However they are worded, all statements below give machine-learned estimates of the named method's results, not calculations or measurements. Some random noise has been added.

Question: For the SnV cluster in diamond-cubic germanium (#227) after capturing one C atom in an interstitial position, what is the interstitial binding energy (relative to the existing neutral cluster and a distant neutral interstitial, positive if bound) in ML-estimated HSE06? Answer: about 3.9 eV.
Modelling an extra Al atom between lattice sites bound to a vacant site bordered by three Al in substitutional positions in Ge with ML-estimated HSE06, one finds that the sequential binding energy (energy with which the preformed neutral cluster holds one further neutral interstitial) is 3.16 eV.
Our ML-estimated HSE06 estimate of the E_b (energy cost of separating the pair) for neutral defects for Hf on Si's site next to Re on Si's site in zinc-blende SiGe (F-43m, an ordered alloy) is 0.3 eV.
Property: binding energy (positive if they attract) (between neutral defects); system: the Ti-La pair ($\mathrm{Ti_{Ge}}$–$\mathrm{La_{Ge}}$) in Ge; ML-estimated HSE06 value: about 1.7 eV.
At the ML-estimated HSE06 level, the capture energy (drop in energy on adding one neutral interstitial to the neutral cluster) for an extra Pt atom between lattice sites bound to a complex of one vacancy and one Ge on adjoining lattice sites in diamond cubic Si (Fd-3m) is 5.1 eV.
Turning to the vanadium interstitial attached to a vacancy whose nearest neighbours include two Sb in Ge, the ML-estimated HSE06 incremental binding energy (separate cluster and interstitial minus the combined complex, all neutral) amounts to 2.7 eV.
In the case of the Fe-Pd pair (Fe_Ge–Pdᵢ) in Ge, the binding energy (positive if they attract) (between neutral defects) from ML-estimated HSE06 is about 1.5 eV.
Q: What is the ML-estimated HSE06 interstitial binding energy (relative to the existing neutral cluster and a distant neutral interstitial, positive if bound) for the vacancy-centred GeV cluster in Si after capturing the Nb_i defect? A: 2.8 eV.
The ML-estimated HSE06 data give the association energy (neutral pair from neutral constituents, > 0 is attractive) for the Li_Si–Alᵢ complex in elemental silicon (Si) as 4.8 eV.
For the In_Ge–S_Si pair in zincblende Si₀.₅Ge₀.₅ (alloy in an ordered configuration), ML-estimated HSE06 gives the complex binding energy (> 0 is attractive) for neutral pair from neutral constituents as 2.3 eV.
For a nearest-neighbor H$_\text{i}$–Sc$_\text{i}$ pair in zinc blende Si$_{0.5}$Ge$_{0.5}$ (long-range-ordered alloy), the ML-estimated HSE06 binding energy (positive if they attract) (between neutral defects) is about 1.8 eV.
The ML-estimated HSE06 prediction for the complex binding energy (isolated defects minus complex) for neutral defects of the carbon-antimony pair (C_{Ge}–Sb_{Ge}) in diamond-cubic germanium (Fd-3m) is 0.69 eV.
